# Properties predicted by machine learning for known or invented materials (not first-principles results)

Formula	Symmetry	Case	Method	Remark	Result
magnesium niobium oxide Mg4Nb25O40	P2/m	(001)-oriented surface	ML-DFT-PBEsol	-	surface energy per unit area 0.8 J/m2
intermetallic Sn2CuSc3	P6/mmm	V_Sn^{0} center, Sn-rich	ML-DFT-r2SCAN	-	ΔE_f 2.6 eV
W0.83Al0.17O2.745 glass	-	-	ML-r²SCAN with HSE06's shift	a learned potential made the glass; this method failed a lab check	estimated Tauc gap 4.1 eV
SiGaOxNy glass (Si:Ga = 82:18, O:N = 39:61)	-	-	ML-r²SCAN with HSE06's shift	a learned potential made the glass; this method failed a lab check	estimated Tauc gap 4.4 eV
Y3Si5 deposited on c-BN(001)	-	-	ML-DFT-r2SCAN	-	areal energy density of the interface 3.0 J/m2
strontium tungsten oxide SrWO4	Cmmm	-	ML-DFT-HSE06	-	estimated band gap E_g 3.7 eV
Ga4GeAs2S	I-42m	-	ML-r²SCAN+rVV10	-	estimated band gap E_g 1.0 eV
Sr2VN3	C2/c	(010) surface, from the bulk band edges	ML-DFT-HSE06	-	IP 2.7 eV
glassy Cu14Ta10W76	-	-	ML-DFT-r2SCAN	a learned potential made the glass; the modulus is about 15% above a fully relaxed glass's	tensile modulus 200 GPa
Si3Ba electrode on amorphous Al2O3, with 2 interfacial O atoms per nm²	-	-	ML-DFT-r2SCAN	a learned potential made the glass; this method failed a lab check	effective metal work function 3.5 eV
ordered Zr0.5Ti0.5H2F6	Imm2	-	ML-DFT-r2SCAN	-	high-frequency relative permittivity 2.2
amorphous Ta0.8Hf0.2O2.06Sb0.23–4H-SiC interface	-	-	ML-r²SCAN with hybrid band edges	a learned potential made the glass; this method failed a lab check	conduction-band edge of Ta0.8Hf0.2O2.06Sb0.23 above that of 4H-SiC 0.2 eV
HfAlOxNy glass (Hf:Al = 53:47, O:N = 78:22)	-	-	ML-DFT-r2SCAN	a learned potential made the glass	DC dielectric constant 16
AsO(OH)2 in bilayer form	-	-	ML-r²SCAN+rVV10	this method failed a lab check	energy per unit area required to separate the layers 0.35 J/m2
ordered ZnSn0.5Si0.5P2	I-4	Sn–Si antisite pair, charge: 0	ML-DFT-r2SCAN	-	energy cost of swapping two nearby atoms 0.1 eV
Sr3Ti2GeB6O18	P-1	-	ML-DFT-r2SCAN	-	clamped-ion permittivity ε_∞ computed with the r2SCAN functional 3.4